## monoclinic Ga2Rh4La2Ca (C2/m)
ML-DFT-r2SCAN results
second-order elastic constant C12: 71 GPa

## tetragonal IrCoMn2Ti2Ge2 (P-4m2)
ML-DFT-r2SCAN results
net magnetic moment μ: 0.00 Bohr magnetons per atom

## orthorhombic Zn5Cu2La (Immm)
ML-DFT-r2SCAN results
reflectance (λ = 650 nm): 74 %

## trigonal Bi4Pd3Se2 (P3)
ML-r2SCAN+rVV10 results
total DOS at the Fermi energy: 0.34 per eV per atom

## orthorhombic AuRu7Pd3Ga7Zn4 (Cmcm)
ML-DFT-r2SCAN results
largest site-resolved magnetic moment: 0.4 μ_B

## orthorhombic Al3NiBiO7 (Aem2)
ML-r2SCAN+U results
Debye temperature from the first moment of the phonon density of states: 813 K

## Pt8GeP2 (P422)
ML-DFT-r2SCAN results
energy width ΔE of the hyperbolic window: 0.00 eV

## gamma-In4Ag9
ML-DFT-r2SCAN results
interband ε2 at 1.25 eV: 57

## monoclinic Au2Cs2Se3 (C2/c)
ML-r2SCAN + SOC results
magnitude of the valence-band spin splitting: 0.0 meV

## Pd3AgSi (Cmcm)
ML-DFT-r2SCAN results
product of resistivity and mean free path: 13 ×10⁻¹⁶ Ω m²

## rhombohedral KCsGeH2 (R3m)
ML-r2SCAN+rVV10 shifted to the HSE06 gap results
birefringence in the long-wavelength limit: 0.13

## orthorhombic Ir3Ca6Sr2Ba (Cmmm), neutral missing Ir atom, Ir-rich conditions
ML-DFT-r2SCAN results
total moment difference (final − initial): 0.0 μ_B